| formula | space group | method | calculated density [g/cc] |
|---|---|---|---|
| cobalt ruthenium fluoride Co₁₁RuF₃₆ | P1 | ML-r²SCAN | 4.09 |